A fitted model's guesses for known or invented materials (not simulated directly).

ML-r²SCAN with HSE06 band edges run on CaMoO4 in P2_1/c, no. 14, O vacancy, in the growth limit that most favours this defect (remark: further charges may be stable) finished: ΔHf (EF = E_VBM + Eg/2) = 0.23 eV
ML-r²SCAN+rVV10 with HSE06 band edges run on Ge4S3Se in P2_1, no. 4, As at the S position, in the growth limit that most favours this defect (remark: further charges may be stable) finished: ΔHf (EF = E_VBM + Eg/2) = 0.47 eV
ML-r²SCAN+rVV10 with HSE06 band edges run on P in P3_121, no. 152, P self-interstitial, in the growth limit that most favours this defect (remark: further charges may be stable) finished: ΔHf (EF = E_VBM + Eg/2) = 1.46 eV
ML-r²SCAN with HSE06 band edges run on ZnSnSi2O6 in C2/c, V on Si's site, in the growth that favours it most (remark: further charges may be stable) finished: ΔHf (EF = E_VBM + Eg/2) = 0.86 eV
ML-r²SCAN with HSE06 band edges run on CdCs2S4Ti in Fddd, no. 70, Cl at the S position, in the growth limit that most favours this defect (remark: further charges may be stable) finished: ΔHf (EF = E_VBM + Eg/2) = 0.85 eV
an ML model of the study of a defect (r²SCAN, against HSE06's band edges) run on FeP4 in C2/c, no. 15, Co interstitial (remark: further charges may be stable) finished: defect formation enthalpy at mid-gap EF under the growth conditions most favourable to the defect = 2.97 eV
ML-r²SCAN with HSE06 band edges run on AgSe7SiTb3 in P6_3, no. 173, Se vacancy, in the growth limit that most favours this defect (remark: further charges may be stable) finished: ΔHf (EF = E_VBM + Eg/2) = 1.68 eV
ML-r²SCAN with HSE06 band edges run on BRbS3 in P2_1/c, no. 14, N at the S position, in the growth limit that most favours this defect (remark: further charges may be stable) finished: ΔHf (EF = E_VBM + Eg/2) = 2.27 eV
ML-r²SCAN with HSE06 band edges run on AgGaSe3Zr in Cmcm, no. 63, Se vacancy, in the growth limit that most favours this defect (remark: further charges may be stable) finished: ΔHf (EF = E_VBM + Eg/2) = 1.62 eV
ML-r²SCAN+rVV10 with HSE06 band edges run on AgHg2BS4 in I-42m, V on Ag's site, in the growth that favours it most (remark: further charges may be stable) finished: ΔHf (EF = E_VBM + Eg/2) = 0.86 eV
ML-r²SCAN+rVV10 with HSE06 band edges run on AgGeInTe4 in I-4, no. 82, Ni at the In position, in the growth limit that most favours this defect (remark: further charges may be stable) finished: ΔHf (EF = E_VBM + Eg/2) = 0.79 eV
ML-r²SCAN with HSE06 band edges run on MgSSeZn in R3m, no. 160, Cu at the Zn position, in the growth limit that most favours this defect (remark: further charges may be stable) finished: ΔHf (EF = E_VBM + Eg/2) = 0.19 eV
an ML model of the study of a defect (r²SCAN, against HSE06's band edges, with one trapped carrier's self-interaction removed) run on Ag2HfO6Te in R3, no. 146, As at the Te position (remark: further charges may be stable) finished: defect formation enthalpy at mid-gap EF under the growth conditions most favourable to the defect = 1.58 eV
an ML model of the study of a defect (r²SCAN, against HSE06's band edges, with one trapped carrier's self-interaction removed) run on CsLaCdTe3 in Cmcm, Th on La's site (remark: further charges may be stable) finished: defect formation enthalpy at mid-gap EF under the growth conditions most favourable to the defect = 0.12 eV
ML-r²SCAN with HSE06 band edges run on BaNbO6PrSr in P2_1, no. 4, O vacancy, in the growth limit that most favours this defect (remark: further charges may be stable) finished: ΔHf (EF = E_VBM + Eg/2) = -1.52 eV
ML-r²SCAN with HSE06 band edges run on double perovskite Ba2NbO6Tm, N at the O position, in the growth limit that most favours this defect (remark: further charges may be stable) finished: ΔHf (EF = E_VBM + Eg/2) = 1.57 eV
an ML model of the study of a defect (r²SCAN, against HSE06's band edges) run on AgCe3GeS7 in P6_3, no. 173, F at the S position (remark: further charges may be stable) finished: defect formation enthalpy at mid-gap EF under the growth conditions most favourable to the defect = 1.29 eV
ML-r²SCAN with HSE06 band edges run on Br3Li6N in Ibca, no. 73, N vacancy, in the growth limit that most favours this defect (remark: further charges may be stable) finished: ΔHf (EF = E_VBM + Eg/2) = 0.53 eV
ML-r²SCAN with HSE06 band edges run on Hf3S8Ti in P-1, no. 2, As at the S position, in the growth limit that most favours this defect (remark: further charges may be stable) finished: ΔHf (EF = E_VBM + Eg/2) = 1.49 eV
ML-r²SCAN+rVV10 with HSE06 band edges run on GeInSe in R-3m, no. 166, F at the Se position, in the growth limit that most favours this defect (remark: further charges may be stable) finished: ΔHf (EF = E_VBM + Eg/2) = 1.08 eV
ML-r²SCAN with HSE06 band edges run on Ga2O4Sr in P2_1/c, no. 14, O self-interstitial, in the growth limit that most favours this defect (remark: further charges may be stable) finished: ΔHf (EF = E_VBM + Eg/2) = 2.28 eV
ML-r²SCAN+rVV10 with HSE06 band edges run on As2SbSe3 in Pnma, no. 62, Cl at the Se position, in the growth limit that most favours this defect (remark: further charges may be stable) finished: ΔHf (EF = E_VBM + Eg/2) = 0.54 eV
an ML model of the study of a defect (r²SCAN, against HSE06's band edges) run on GeTa2O6 in C2/c, Br on O's site (remark: further charges may be stable) finished: defect formation enthalpy at mid-gap EF under the growth conditions most favourable to the defect = 1.88 eV
ML-r²SCAN+rVV10 with HSE06 band edges run on Cu2S4W in I-42m, no. 121, Co at the W position, in the growth limit that most favours this defect (remark: further charges may be stable) finished: ΔHf (EF = E_VBM + Eg/2) = 1.90 eV